Machine-learning estimates, not calculations

Q: What does estimated r2SCAN+rVV10 give for a film of AlAs(100) (F-43m) on BaZnF<sub>4</sub>(010) (Cmc2<sub>1</sub>)?
A: The work of separation (WoS) is 0.9 J/m^2.

Q: What does estimated r2SCAN+rVV10 give for a film of RbLaSe<sub>2</sub>(0001) (R-3m) on Bi<sub>4</sub>Te<sub>3</sub>(10-14) (R-3m)?
A: The work of separation (WoS) is 0.28 J/m^2.

Task: estimate the estimated r2SCAN+rVV10 result for a film of Ni<sub>3</sub>Sn<sub>4</sub>(100) (C2/m) on Hf<sub>3</sub>Ge<sub>2</sub>(111) (P4/mbm).
Answer: work of separation (WoS) 3.28 J/m^2

Task: estimate the estimated r2SCAN+rVV10 result for a film of Co<sub>2</sub>MnSi(111) (Fm-3m) on ScGe(010) (Cmcm).
Answer: work of separation (WoS) 3.18 J/m^2

Task: estimate the estimated r2SCAN+rVV10 result for a film of Au(100) (Fm-3m) on Nb<sub>3</sub>Si(100) (P4<sub>2</sub>/n).
Answer: work of separation (WoS) 3.54 J/m^2

Task: estimate the estimated r2SCAN+rVV10 result for a film of BaWO<sub>4</sub>(001) (I4<sub>1</sub>/a) on NdOBr(001) (P4/nmm).
Answer: work of separation (WoS) 0.55 J/m^2

Task: estimate the estimated r2SCAN+rVV10 result for Cd(0001) on Ni2B(101) (CuAl2 structure) (remark: this method has passed no lab check, and failed one on pairs that react).
Answer: interfacial cleavage energy 2.48 J/m^2

Q: What does estimated r2SCAN+rVV10 give for a film of Sc<sub>2</sub>Se<sub>3</sub>(001) (Fddd) on C(111) (Fd-3m)?
A: The work of separation (WoS) is 1.73 J/m^2.